Al2RhPd intermetallic [P3m1, #156]
functional: ML-r2SCAN
cohesive energy with spin-orbit coupling: 5.03 eV/atom